Every entry in this file is a machine-learned estimate of what the listed functional would return, not a calculated or measured result. Some random noise has been added.

With exchange and correlation described by ML-estimated r2SCAN, the dopant segregation energy (positive if the dopant prefers the semiconductor interior to every interface site) for the Ru interstitial where Ni3Ge (Cu3Au type) meets Si(111) (remark: an idealized interface) is about -2.0 eV.
[ML-estimated r2SCAN] The interface segregation energy for the Mg_Ge substitutional defect at the interface between NbIr3 and Ge(110) (remark: an idealized interface) is -2.3 eV.
Within the ML-estimated r2SCAN approximation, the segregation energy (best interface site versus semiconductor bulk, negative values favour pile-up) for the In_Si substitutional defect placed at the HfGe-on-SiGe(001) interface (remark: an idealized interface) takes the value -0.1 eV.
For the Pt2Si/Si(111) interface with an extra Pd atom between lattice sites (remark: an idealized interface), ML-estimated r2SCAN gives the minimum segregation energy (interface minus semiconductor interior, at the most favourable site) as -1.4 eV.
For Bi substituting for Si located at the SiGe(001)/La5Si3 boundary (remark: an idealized interface), ML-estimated r2SCAN gives the segregation energy (energy change on moving the dopant from inside the semiconductor to its most stable interface site) as about -2.16 eV.
What does ML-estimated r2SCAN give for the energy of segregation (dopant at the optimal interface site minus dopant in the semiconductor) of the Zn_i defect placed at the CaGe-on-Si(110) interface (remark: an idealized interface)? -2.10 eV.
When an extra Ag atom between lattice sites at the interface between amorphous Zr0.9Al0.1O1.95 and Si(001) (remark: an idealized interface; a learned potential made the glass) is treated with ML-estimated r2SCAN, the interface segregation energy (lowest-energy interface site minus semiconductor bulk site) is -0.7 eV.
The table lists the ML-estimated r2SCAN minimum segregation energy (interface minus semiconductor interior, at the most favourable site) for the Hf interstitial placed at the TiNi2Ga (relaxed from COD 1522461)-on-SiGe(001) interface (remark: an idealized interface) as -3.3 eV.
Property: segregation energy (minimum dopant energy over interface sites minus its energy within the semiconductor); system: the Cr interstitial at the junction of YTe and Si(111) (remark: an idealized interface); ML-estimated r2SCAN value: about -0.86 eV.
We report the ML-estimated r2SCAN interfacial segregation energy (energy at the preferred interface site, taking the semiconductor interior as zero) for a single Mo interstitial at the plane of contact between RuO2 (rutile type) and Si(110) (remark: an idealized interface) as 0.0 eV.
Within the ML-estimated r2SCAN approximation, the bulk-to-interface segregation energy for the YRh5 (relaxed from COD 1523668)/Si(110) interface with Nb at an interstitial site (remark: an idealized interface) takes the value about -2.3 eV.
ML-estimated r2SCAN energy of segregation (dopant at the optimal interface site minus dopant in the semiconductor) for Al on a host lattice site sitting between the IrGa (relaxed from COD 1523837) film and the Si(110) surface (remark: an idealized interface): -2.2 eV.
Note on As substituting for Si at an interface site in the Mo3Ge/Si(110) stack (remark: an idealized interface): segregation energy per dopant atom with ML-estimated r2SCAN is -0.83 eV.
